ML estimates for possibly hypothetical materials

ML-r²SCAN+rVV10 with HSE06 band edges predicts that Pm-3m YbHg(100) on P3121 Te(10-10) (remark: this method failed a lab check) has an electron barrier of 0.26 eV. ML-r²SCAN+rVV10 with HSE06 band edges predicts that zirconium trialuminide (001) deposited on tantalum oxynitride (100) (remark: this method failed a lab check) has an electron barrier of 0.33 eV. ML-r²SCAN+rVV10 with HSE06 band edges predicts that tungsten diphosphide (021) deposited on sodium chloride (100) (remark: this method failed a lab check) has an electron barrier of 4.00 eV. ML-r²SCAN+rVV10 with HSE06 band edges predicts that Cmcm YGe(001) on Cmcm CaPtO3(110) (remark: this method failed a lab check) has an electron barrier of 1.75 eV.